Compound & Functional & Remark & n-type SBH [eV] \\
\hline
single-layer MoSi$_2$N$_4$/CoSi$_2$(111) interface & ML-r2SCAN+rVV10 with HSE06 band edges & this method failed a lab check & 1.29 \\
single-layer ZrS$_2$/Pt$_3$Sn(111) interface & ML-r2SCAN+rVV10 with HSE06 band edges & this method failed a lab check & 0.47 \\
single-layer ZrS$_3$/Cu(110) interface & ML-r2SCAN+rVV10 with HSE06 band edges & this method failed a lab check & 0.22 \\
monolayer PbI2 on Os(0001) & ML-r2SCAN+rVV10 with HSE06 band edges & this method failed a lab check & 0.24 \\